Machine-learning estimates for materials that may not exist (not calculations).

We ran ML-r²SCAN+rVV10 with HSE06 band edges on a HfH2(112)/orthorhombic CaSnO3(010) Schottky contact (remark: this method failed a lab check) and found that its electron barrier is 0.39 eV. When monoclinic ZrTa5C2 [C2/m, #12] is calculated with ML-r2SCAN, the shear modulus is 101 GPa.